Surrogate-model predictions

When cubic ZrOS(110) grown on cubic BAs(110) is calculated with ML-predicted r2SCAN+rVV10, the work of separation (WoS) is 1.11 J/m2.